According to ML-DFT-r2SCAN, glassy 34.4ZnO·28.9GeO2·25.6WO3·11.1Ga2O3 (remark: a learned potential made the glass) has a static relative permittivity εr of 9.9.
According to ML-DFT-r2SCAN, the (001) surface of SmAlGe (Cmcm) has an E_surf of 1.09 J/m².
At the ML-r²SCAN+rVV10 level, the (110) surface of BeSiS3 (C222_1) shows an ionisation energy of 6.57 eV.
According to ML-DFT-r2SCAN, Ca15In2Se3S15 (Pmna) has an electronic dielectric constant of 4.91.
According to ML-DFT-r2SCAN, Na2MgPb (P4/nmm) has an E_form of -0.25 eV/atom.
At the ML-HSE06 + SOC level, the interface of GaAs0.375Sb0.625 with In0.25Al0.75As0.5Sb0.5 (substrate: InP(001)) (remark: this method failed a lab check) shows a valence-band edge of the first layer above that of the second layer of 0.38 eV.
According to ML-DFT-HSE06, glassy Ga39Ge12Se49 (remark: a learned potential made the glass) has an estimated bandgap energy with band tails omitted of 2.27 eV.
According to ML-DFT-r2SCAN, Mo2Ir (C2/m) has a shear modulus G of 144 GPa.
At the ML-r²SCAN+rVV10 level, ordered ZnSe0.75S0.25 (R-3m) (remark: without LO-TO splitting) shows a maximum zone-center phonon frequency (no LO-TO splitting) of 297 cm^-1.
At the ML-DFT-r2SCAN level, glassy 93SiO2·7Y2O3 (remark: a learned potential made the glass) shows an energy of formation of -3.01 eV/atom.
At the ML-DFT-r2SCAN level, Mg(NO3)2 (magnesium nitrate) (Pca2_1) shows an estimated bandgap energy of 3.95 eV.
According to ML-DFT-r2SCAN, glassy 57.5In2O3·42.5PbO (remark: a learned potential made the glass) has a static relative permittivity εr of 17.8.